Rough figures, taken from calculations and perturbed at random

Ge (germanium), As_Ge–In_Ge by approximate HSE06 → pair binding energy for As_Ge^+ + In_Ge^- → (As_Ge–In_Ge)^0 (positive if bound) 1.15 eV
hafnon (hafnium(IV) silicate), La_Hf–V_O by approximate HSE06 → pair binding energy for La_Hf^- + V_O^2+ → (La_Hf–V_O)^+ (positive if bound) 1.33 eV
4H-carborundum, Al_Si–As_Si by approximate HSE06 → pair binding energy for neutral pair from neutral constituents (positive if bound) 3.4 eV
monoclinic gallia, Mg_Ga–V_O by approximate HSE06 → pair binding energy for Mg_Ga^- + V_O^2+ → (Mg_Ga–V_O)^+ (positive if bound) 0.63 eV